| crystal | symmetry | theory | elastic stiffness constant C13 [GPa] |
|---|---|---|---|
| Ni₂YGe₂ | No. 129 | ML-DFT-r2SCAN | 117 |
| CoRuZr₆ | No. 139 | ML-DFT-r2SCAN | 84 |